Machine-learning estimates, not calculations

surrogate r2SCAN+rVV10 gives a Nb₃Au(100)/Nb₃Ge(110) junction a work of separation per unit area of 4.69 J/m2. surrogate r2SCAN+rVV10 predicts that a Cu₃Sn(100)/Os(101̄1) junction has a work of separation per unit area of 4.45 J/m2. surrogate r2SCAN+rVV10 predicts that Pnma CaH2(011) on I-42m Cu2CdGeTe4(103) has a work of separation per unit area of 0.82 J/m2. surrogate r2SCAN+rVV10 gives a MoSi₂(001)/SrMg₂Sb₂(101̄1) junction (remark: this method failed a lab check: work of separation) a work of separation per unit area of 0.98 J/m2. surrogate r2SCAN+rVV10 predicts that Pm-3m MgPd(100) on P-42m AgIn5Se8(001) (remark: this method failed a lab check: work of separation) has a work of separation per unit area of 1.32 J/m2. surrogate r2SCAN+rVV10 gives a LaGa₂(101̄1)/Bi₂Te₂Se(0001) junction (remark: this method failed a lab check: work of separation) a work of separation per unit area of 0.67 J/m2. surrogate r2SCAN+rVV10 gives Pa-3 FeS2(100) on Pcca BiGaO3(001) a work of separation per unit area of 1.13 J/m2. surrogate r2SCAN+rVV10 gives a MgAg(111)/TiAl(001) junction a work of separation per unit area of 2.87 J/m2. surrogate r2SCAN+rVV10 gives a KTbS₂(101̄4)/LaAsTe(001) junction a work of separation per unit area of 0.86 J/m2. surrogate r2SCAN+rVV10 predicts that Pmn21 WTe2(001) on Fm-3m Al(100) has a work of separation per unit area of 0.43 J/m2. surrogate r2SCAN+rVV10 predicts that Pbam Ru5Si3(010) on P6/mmm YGa2(10-11) has a work of separation per unit area of 3.4 J/m2. surrogate r2SCAN+rVV10 predicts that Fd-3m SrPd2(111) on P63/mmc Ho(0001) has a work of separation per unit area of 2.6 J/m2. surrogate r2SCAN+rVV10 predicts that a ScS(100)/LiF(100) junction (remark: this method failed a lab check: work of separation) has a work of separation per unit area of 0.33 J/m2. surrogate r2SCAN+rVV10 predicts that Im-3m Fe(100) on F-43m GaAs(100) (remark: this method failed a lab check: work of separation) has a work of separation per unit area of 2.6 J/m2. surrogate r2SCAN+rVV10 predicts that P-3m1 Pd3P2S8(0001) on Fm-3m HfO2(111) has a work of separation per unit area of 0.15 J/m2. surrogate r2SCAN+rVV10 predicts that a MoP(0001)/BaSnO₃(100) junction (remark: this method failed a lab check: work of separation) has a work of separation per unit area of 3.28 J/m2. surrogate r2SCAN+rVV10 gives a ZrIr₃(111)/cubic ZrO₂(111) junction (remark: this method failed a lab check: work of separation) a work of separation per unit area of 1.54 J/m2. surrogate r2SCAN+rVV10 predicts that a CoPt(100)/Pd₄S(110) junction has a work of separation per unit area of 4.02 J/m2. surrogate r2SCAN+rVV10 gives Pm-3n V3Sn(100) on P43212 ZnP2(001) (remark: this method failed a lab check: work of separation) a work of separation per unit area of 2.64 J/m2. surrogate r2SCAN+rVV10 predicts that a Na(110)/MnBi(101̄0) junction has a work of separation per unit area of 1.06 J/m2. surrogate r2SCAN+rVV10 gives I4/mmm MoSi2(101) on Cmcm YGe(010) a work of separation per unit area of 2.75 J/m2. surrogate r2SCAN+rVV10 predicts that a Mo₂B(001)/NbP(103) junction has a work of separation per unit area of 4.29 J/m2. surrogate r2SCAN+rVV10 predicts that an YB₄(110)/ThOTe(001) junction (remark: this method failed a lab check: work of separation) has a work of separation per unit area of 1.01 J/m2. surrogate r2SCAN+rVV10 gives V-ended A15-type V₃Si(001) covered by Ti(0001) (remark: this method has passed no lab check, and failed one on pairs that react) an interface separation energy of 4.44 J/m2. surrogate r2SCAN+rVV10 gives an AlAs(110)/AgIn₅Se₈(001) junction a work of separation per unit area of 0.27 J/m2. surrogate r2SCAN+rVV10 predicts that an Au(111)/MgB₂(101̄0) junction has a work of separation per unit area of 2.33 J/m2. surrogate r2SCAN+rVV10 gives a WSi₂(110)/RuGa₂(001) junction (remark: this method failed a lab check: work of separation) a work of separation per unit area of 4.49 J/m2. surrogate r2SCAN+rVV10 gives a Ru₂Si(100)/Pt₂Ge₃(100) junction a work of separation per unit area of 4.06 J/m2. surrogate r2SCAN+rVV10 predicts that Im-3m Nb(111) on Pnma Sr2Si(010) (remark: this method failed a lab check: work of separation) has a work of separation per unit area of 2.29 J/m2. surrogate r2SCAN+rVV10 predicts that Imm2 Cu2SnTe3(010) on P-31m Ta2N(10-10) has a work of separation per unit area of 1.98 J/m2. surrogate r2SCAN+rVV10 predicts that Pm-3m ThRh3(111) on I4/mmm In(101) has a work of separation per unit area of 2.84 J/m2. surrogate r2SCAN+rVV10 predicts that Fddd TiSi2(001) on Fm-3m Pd(111) has a work of separation per unit area of 4.93 J/m2.